Estimated by a model fitted to DFT

Within ML-predicted r2SCAN, vacancy-assisted Sc on C sites (with V_C) in TaC (Fm-3m) (rock-salt) is found to have a hopping barrier for long-range diffusion of 3.96 eV.
Within ML-estimated r2SCAN, Mo_Si–V_Si pair in TiSi2 (C54) is found to have a migration barrier of 1.63 eV.
Within ML-estimated HSE06, the nearest-neighbour configuration of one N atom in place of a host O atom and substitutional N on the O site in monoclinic HfO2 (P21/c) is found to have a pair binding energy at total charge +3 of 3.45 eV.
P on C's site next to a vacancy of C in 4H-SiC was studied in estimated HSE06, where its complex binding energy for total charge +3 equals -0.5 eV.
A V_O vacancy beside Be in place of one Al atom in sapphire (Al2O3) was studied in estimated HSE06, where its pair binding energy at total charge +2 equals 1.25 eV.
A nearest-neighbor pair of a C_i interstitial and Sn substituting for Si in alpha-quartz SiO2 was studied in surrogate HSE06, where its charge-neutral pair binding energy equals 1.06 eV.
Within ML-HSE06, the V_Ga-O_i pair in β-Ga2O3 is found to have a binding energy (positive if they attract) (v_Ga(+1) + O_i(+1) → v_Ga–O_i(+2)) of 1.82 eV.
One Ca atom in place of a host Sn atom and substitutional Sb on the Sn site on neighbouring sites in rutile SnO2 was studied in ML-HSE06, where its binding energy (positive if they attract) (Ca_Sn(0) + Sb_Sn(+1) → Ca_Sn–Sb_Sn(+1)) equals 0.34 eV.
Within surrogate HSE06, substitutional Sb on the Al sublattice next to a Cu atom at an interstitial site in B3 AlAs is found to have an energy released by the reaction Sb_Al(+2) + Cu_i(+1) → Sb_Al–Cu_i(+3) of -0.67 eV.
One Mg atom in place of a host B atom in the first coordination shell of the P-on-B substitution in h-BN was studied in ML-HSE06, where its charge-conserving binding energy for Mg_B(-1) + P_B(0) → Mg_B–P_B(-1) equals 1.11 eV.
The 1NN complex of the As_Ga substitutional defect with Sc on the Ga sublattice in wurtzite GaN was studied in surrogate HSE06 (remark: shallow levels aren't counted), where its +2/0 thermodynamic level (from VBM) equals 2.46 eV.
Lithium in place of one germanium atom next to a nitrogen atom occupying an oxygen site in quartz-type GeO2 was studied in ML-HSE06, where its binding energy for all-neutral constituents equals 3.41 eV.
Within surrogate HSE06, a single Ga vacancy and substitutional Ta on the Ga site on neighbouring sites in zinc-blende GaSb is found to have a reaction energy gain for Ta_Ga(0) + v_Ga(-1) + h⁺ → Ta_Ga–v_Ga(0) of 0.26 eV.
A vacancy on the P sublattice next to the Y-on-Ga substitution in 3C-GaP was studied in estimated HSE06 (remark: shallow levels aren't counted), where its +3/+1 level, VBM-referenced equals 0.04 eV.
A nearest-neighbor pair of an extra, interstitial C atom and N at an O site in cubic Sc2O3 was studied in estimated HSE06, where its pair binding energy at total charge +3 equals 3.33 eV.
Within estimated HSE06, the nearest-neighbour configuration of the As_In substitutional defect and interstitial K in zinc-blende InP is found to have an energy released by the reaction As_In(0) + K_i(+1) → As_In–K_i(+1) of 0.43 eV.
Within ML-r2SCAN, interstitial Zr in charge state +4 in litharge-type SnO is found to have a migration barrier of 1.25 eV.
Hf in interstitial configuration, q = 0 in germanium was studied in estimated r2SCAN, where its migration enthalpy equals 1.84 eV.
Within estimated HSE06, the F_O–V_O complex carrying total charge +3 in TiO2 (P42/mnm) (rutile) is found to have a rate-limiting migration barrier of 0.97 eV.
Within ML-predicted r2SCAN, the Sn interstitial in the -1 charge state in SiGe, ordered as zinc blende (the real alloy is random) is found to have a migration energy of 0.95 eV.
The 1NN complex of the Si-on-Ga substitution with Fe substituting for Ga in crystalline InGaZnO4, with Ga and Zn ordered in rows was studied in ML-estimated HSE06, where its binding energy (positive if they attract) (Fe_Ga(0) + Si_Ga(+1) → Fe_Ga–Si_Ga(+1)) equals 0.1 eV.
Within ML-estimated HSE06, a chromium interstitial next to a copper atom at an interstitial site in silicon is found to have a E_B (neutral) of 0.66 eV.
Within estimated HSE06, substitutional O on the N sublattice next to substitutional Re on the Al sublattice in w-AlN is found to have an energy released by the reaction O_N(+1) + Re_Al(-1) → O_N–Re_Al(0) of 1.27 eV.
Within ML-HSE06, B at a Ga site next to an extra, interstitial C atom in cubic GaAs (remark: shallow levels aren't counted) is found to have a ε(0/-1) − E_V of 1.1 eV.
A nearest-neighbor pair of Be in place of one La atom and As in place of one La atom in hexagonal La2O3 (P-3m1) was studied in surrogate HSE06, where its binding energy at E_F = the conduction band's bottom equals -0.33 eV.
Within ML-estimated HSE06, Mg occupying one Hf site as a nearest neighbour of a single Co interstitial in HfSiO4 (I41/amd) is found to have an association energy for Mg_Hf(-1) + Co_i(+2) → Mg_Hf–Co_i(+1) of 3.17 eV.
Within estimated HSE06, a complex of substitutional Sc on the C sublattice and a N interstitial in diamond is found to have a reaction energy gain for Sc_C(0) + N_i(+1) → Sc_C–N_i(+1) of 3.11 eV.
A complex of the Mg_W substitutional defect and Cl substituting for S at nearest-neighbour separation in tungstenite (WS2) (P63/mmc) was studied in ML-estimated HSE06, where its fixed-charge binding energy (q = -2) equals 2.2 eV.
A nearest-neighbor pair of substitutional Ga on the Si sublattice and C on the N site in orthorhombic Si2N2O was studied in ML-predicted HSE06, where its binding energy of the 0 complex equals 0.64 eV.
The +5 state of interstitial Ta in HfZrO4 (ordered ferroelectric) was studied in estimated r2SCAN, where its long-range migration barrier equals 2.55 eV.
The Zr-on-Zn substitution with a single In atom replacing Zn as its nearest neighbour in wurtzite ZnO was studied in ML-predicted HSE06, where its binding energy (positive if they attract) (between neutral defects) equals -0.88 eV.